Output of a DFT surrogate (not calculations)

rhombohedral ZnFeTiNb3O12 in R3c / ML-r2SCAN+U shifted to the HSE06 gap / absorption threshold for vertical transitions at α = 1 μm⁻¹: 4.0 eV
rhombohedral ordered Cs0.25K0.75TlCl2 in R-3m / ML-r2SCAN+rVV10 shifted to the HSE06 gap / absorption threshold for vertical transitions at α = 1 μm⁻¹: 4.7 eV
monoclinic ScBiGeO5 in C2/c / ML-r2SCAN shifted to the HSE06 gap / absorption threshold for vertical transitions at α = 1 μm⁻¹: 4.3 eV
ThV2O7 in C2/m / ML-r2SCAN shifted to the HSE06 gap / absorption threshold for vertical transitions at α = 1 μm⁻¹: 4.7 eV
trigonal GeI2 in P-3m1 / ML-r2SCAN+rVV10 shifted to the HSE06 gap / absorption threshold for vertical transitions at α = 1 μm⁻¹: 2.8 eV
Rb3CoI5 in Pnma / ML-r2SCAN+U shifted to the HSE06 gap / absorption threshold for vertical transitions at α = 1 μm⁻¹: 3.4 eV
RaAl2Te4 in I422 / ML-r2SCAN+rVV10 shifted to the HSE06 gap / absorption threshold for vertical transitions at α = 1 μm⁻¹: 3.2 eV
monoclinic ordered K1.5Li0.5NpAs3 in Pc / ML-r2SCAN+rVV10 shifted to the HSE06 gap / absorption threshold for vertical transitions at α = 1 μm⁻¹: 1.2 eV
Pb8Bi6OF32 in R-3 / ML-r2SCAN shifted to the HSE06 gap / absorption threshold for vertical transitions at α = 1 μm⁻¹: 5.5 eV
monoclinic CdLiRbO2 in C2/m / ML-r2SCAN shifted to the HSE06 gap / absorption threshold for vertical transitions at α = 1 μm⁻¹: 2.8 eV
monoclinic PaS2O8F in C2/c / ML-r2SCAN shifted to the HSE06 gap / absorption threshold for vertical transitions at α = 1 μm⁻¹: 4.2 eV
triclinic Mg2CdO6S in P-1 / ML-r2SCAN shifted to the HSE06 gap / absorption threshold for vertical transitions at α = 1 μm⁻¹: 5.2 eV
triclinic Al2BeTeSe3 in P1 / ML-r2SCAN+rVV10 shifted to the HSE06 gap / absorption threshold for vertical transitions at α = 1 μm⁻¹: 3.5 eV
orthorhombic FeCa4PO8 in Cmmm / ML-r2SCAN+U shifted to the HSE06 gap / absorption threshold for vertical transitions at α = 1 μm⁻¹: 3.5 eV
hexagonal Mg3Sr4F14 in P-62m / ML-r2SCAN shifted to the HSE06 gap / absorption threshold for vertical transitions at α = 1 μm⁻¹: 9.3 eV
tetragonal ordered Rb0.25K0.75Te in P4/mmm / ML-r2SCAN+rVV10 shifted to the HSE06 gap / absorption threshold for vertical transitions at α = 1 μm⁻¹: 2.0 eV